These calculated values have been blurred a little, so none is exact.

For $\mathrm{F_{i}}$ diffusion in Si (No. 227, diamond-cubic, singly negative), we find the approximate HSE06 migration barrier (in all three dimensions) to be 0.7 eV.
The approximate HSE06 result for the binding energy (positive if they attract) (between neutral defects) of Li on Mg's site next to Na on Mg's site in MgO (Fm-3m) is about 0.56 eV.
For reference, the approximate HSE06 binding energy (positive if they attract) (between neutral defects) for Be on In's site next to Se on P's site in zinc-blende InP (F-43m) is 1.40 eV.
At the approximate r²SCAN level, the segregation energy (from the interior of In0.5Ga0.5As) for interstitial Cu at the In$_{0.5}$Al$_{0.5}$As/In$_{0.5}$Ga$_{0.5}$As(001) interface (1.44×10¹⁴ cm⁻²) is about 0.08 eV.
Approximate r²SCAN segregation energy per defect for the Mo Σ19(116) GB with S segregated interstitially to both site 1 and site 3: about -3.20 eV.
The predicted electron barrier from the first layer into the second for the CdMgTe (Cd fraction 0.3125)/InGaSb (In fraction 0.875) interface, coherently strained to (110)-oriented Cd$_{0.3125}$Mg$_{0.6875}$Te (remark: a layer has next to no gap; this method failed a lab check: barrier for electrons), using approximate HSE06 with spin–orbit coupling, is about -1.14 eV.
In approximate r²SCAN, the free energy of segregation to grain boundaries associated with cobalt in ruthenium at 700 K is -0.31 eV.
If you need the unrelaxed work of separation for a film of largely disordered Ba$_{3}$Pt on amorphous HfO$_{2}$, with 2 O/nm² at the interface (remark: a learned potential made the glass), approximate r²SCAN gives 2.87 J/m².
The hole barrier from the lower sheet into the upper that approximate r2SCAN+rVV10 with HSE06 band edges assigns to a vertical Bi$_{2}$Te$_{3}$/Sb$_{2}$Te$_{3}$ heterostructure of monolayers (remark: this method failed a lab check: barrier for holes) is 0.5 eV.
The entry for O in place of N at the interface of In0.25Ga0.75N on GaN(0001) (2.85×10¹⁴ per cm²) records the approximate r²SCAN energy relative to the main interface site (in place of N, in the interior of GaN) as 0.54 eV.
With approximate r2SCAN (VASP, relaxed), the segregation energy from the bulk for Sb for Ge in plane 4 (site 5, with 3 Ge and 1 Si as neighbours) at a contact of amorphous Ti0.50(Si,Ge)0.50 on Si0.5Ge0.5, wide sample 6 is -0.5 eV.
Estimated free energy of segregation to grain boundaries for Cu in Mo at 400 K (approximate r²SCAN): -0.68 eV.
The table lists the approximate r²SCAN lowest energy found relative to the nearest pair (charge -1, 4.59 Å apart) for the N-Si pair ($\mathrm{N_{O}}$–$\mathrm{Si_{Hf}}$) in polar orthorhombic HfO$_{2}$ (No. 29) as about 0.7 eV.
Approximate r2SCAN+rVV10 | a rock-salt KF(100)/tetragonal BaTiO$_{3}$(100) stack | work of separation | 0.64 J/m²
With the approximate r2SCAN with HSE06 band edges functional, the electron barrier for a Hf$_{3}$Ge$_{2}$ contact on β-Ga$_{2}$O$_{3}$(001) (remark: this method failed its lab check) works out to about 0.32 eV.
The approximate r²SCAN transition level above valence band (+2/0) for the Si-O pair ($\mathrm{Si_{Hf}}$–$\mathrm{O_{i}}$) in ordered Hf$_{0.5}$Zr$_{0.5}$O$_{2}$ (No. 7, ordered alloy phase) is 0.7 eV.
Applied to the NaCl(001)/Ag(001) interface (remark: this method failed a lab check: a work of adhesion's change between two substrates), approximate r2SCAN+rVV10 gives the work of separation as 0.36 J/m².
The entry for AlAs0.4375Sb0.5625/Zn0.625Cd0.125Mg0.25S0.3125Te0.6875 on InAs(110) (remark: this method failed a lab check: barrier for electrons) records the approximate HSE06 with spin–orbit coupling electron barrier from the first layer into the second as about -0.55 eV.
